Output of a DFT surrogate for known or invented materials (not calculations)

Calculations on orthorhombic RbAgCl₄ (Immm) with ML-r2SCAN+rVV10 yield an effective hole mass of 1.73 m_0.